Machine-learned estimates follow: all values approximate what the named method would give, and none is a calculation or measurement. Some random noise has been added.

ML-estimated r2SCAN segregation energy (final minus initial energy as the dopant leaves the semiconductor interior for the best interface site) for an extra Pd atom between lattice sites located at the SiGe(001)/amorphous Al0.6Hf0.4O1.7 boundary (remark: an idealized interface; a learned potential made the glass): about 0.04 eV.
Within the ML-estimated r2SCAN approximation, the interface segregation energy (lowest-energy interface site minus semiconductor bulk site) for B occupying one Ge site at the interface between Ir and Ge(001) (remark: an idealized interface) takes the value -0.8 eV.
The ML-estimated r2SCAN value of the energy of segregation (dopant at the optimal interface site minus dopant in the semiconductor) for substitutional Zn on the Si site at the boundary between Si(110) and a film of Lu (remark: an idealized interface) is -2.1 eV.
For the B_i defect at the interface that Si(110) forms with Ru (remark: an idealized interface), the segregation energy (energy change on moving the dopant from inside the semiconductor to its most stable interface site) expected from ML-estimated r2SCAN is about -2.84 eV.
Note that the ML-estimated r2SCAN segregation energy (final minus initial energy as the dopant leaves the semiconductor interior for the best interface site) for an interstitial Na atom at the interface between V5Si3 (relaxed from COD 1539602) and SiGe(110) (remark: an idealized interface) is -1.7 eV.
Modelling an interstitial F atom at the interface of EuSi2 on Si(110) (remark: an idealized interface) with ML-estimated r2SCAN, one finds that the segregation energy (energy change on moving the dopant from inside the semiconductor to its most stable interface site) is about -3.0 eV.
We consider the Zr5Ge3/Si(001) interface with an interstitial O atom (remark: an idealized interface), for which the ML-estimated r2SCAN interface segregation energy is about -0.64 eV.
We consider interstitial Ni at the junction of RuO2 and Si(001) (remark: an idealized interface), for which the ML-estimated r2SCAN segregation energy (dopant energy at the best interface site minus that inside the semiconductor) is -0.5 eV.
System: S on a host lattice site placed at the amorphous Al0.8Y0.2O1.5-on-Ge(001) interface (remark: an idealized interface; a learned potential made the glass); functional: ML-estimated r2SCAN; energy of segregation (dopant at the optimal interface site minus dopant in the semiconductor): -1.2 eV.
Going by ML-estimated r2SCAN, the dopant segregation energy (positive if the dopant prefers the semiconductor interior to every interface site) for interstitial Mo sitting between the FeCo2Si film and the Si(110) surface (remark: an idealized interface) should be -2.5 eV.
Going by ML-estimated r2SCAN, the dopant segregation energy (positive if the dopant prefers the semiconductor interior to every interface site) for one O atom in an interstitial position at the Na (bcc)/Si(001) interface (remark: an idealized interface) should be -1.30 eV.
The value we adopt for the ML-estimated r2SCAN dopant segregation energy (positive if the dopant prefers the semiconductor interior to every interface site) of interstitial Ni located at the SiGe(001)/TiGe2 boundary (remark: an idealized interface) is about -1.35 eV.
The table lists the ML-estimated r2SCAN interface segregation energy (referenced to the dopant inside the semiconductor, negative if the best interface site attracts it) for the Mo_i defect at the boundary between Si(110) and a film of CuS2 (remark: an idealized interface) as about -1.8 eV.
If ML-estimated r2SCAN is used for a substitutional Be atom at the SiGe(110) face beneath a layer of Pt (remark: an idealized interface), the resulting segregation energy (final minus initial energy as the dopant leaves the semiconductor interior for the best interface site) is -0.8 eV.
Within ML-estimated r2SCAN, the segregation energy (minimum dopant energy over interface sites minus its energy within the semiconductor) for Be on the Si sublattice placed at the Re-on-SiGe(110) interface (remark: an idealized interface) comes to about -1.1 eV.
ML-estimated r2SCAN | the TaGe2 (CrSi2 type)/Si(110) heterointerface hosting one Na atom in an interstitial position (remark: an idealized interface) | segregation energy (final minus initial energy as the dopant leaves the semiconductor interior for the best interface site) | -1.71 eV
Estimated solute segregation energy (energy with the dopant at its preferred interface site less that with it in the semiconductor) for the Nb interstitial at the Si(001) face beneath a layer of Ag3Sn (relaxed from COD 9011118) (remark: an idealized interface) (ML-estimated r2SCAN): -1.3 eV.
ML-estimated r2SCAN | Pt at an interstitial site at the junction of PtSi and Ge(111) (remark: an idealized interface) | interfacial segregation energy | -1.7 eV
